Machine-learning estimates, not calculations

CuZn(110)/BeAl$_2$O$_4$(100) was studied in ML-predicted r²SCAN+rVV10 (remark: this method failed a lab check: a work of adhesion's change between two substrates), where its interfacial work of separation equals 1.31 J m-2.

the HfRu(110) [Pm-3m]/Cu$_2$GeS$_3$(010) [Cc] interface was studied in ML-predicted r²SCAN+rVV10 (remark: this method failed a lab check: work of separation), where its interfacial work of separation equals 2.8 J m-2.

the WC(10-10) [P-6m2]/CsAgO(110) [I4/m] interface was studied in ML-predicted r²SCAN+rVV10 (remark: this method failed a lab check: work of separation), where its interfacial work of separation equals 0.71 J m-2.

the Sr$_3$Sn$_2$O$_7$(100) [Cmcm]/SrS$_2$(112) [I4/mcm] interface was studied in ML-predicted r²SCAN+rVV10, where its interfacial work of separation equals 0.76 J m-2.

Fm-3m Cu(111) on R-3c Ni3C(11-23) was studied in ML-predicted r²SCAN+rVV10, where its interfacial work of separation equals 3.65 J m-2.

the Ti$_3$InN(100) [Pm-3m]/ZrNi$_3$(10-10) [P6$_3$/mmc] interface was studied in ML-predicted r²SCAN+rVV10, where its interfacial work of separation equals 3.99 J m-2.

I41/amd Sn(110) on R-3m RbSmS2(10-14) was studied in ML-predicted r²SCAN+rVV10 (remark: this method failed a lab check: work of separation), where its interfacial work of separation equals 0.59 J m-2.

Within ML-predicted r²SCAN+rVV10, the YPt$_3$(100) [Pm-3m]/ScAl$_3$(111) [Pm-3m] interface is found to have an interfacial work of separation of 4.47 J m-2.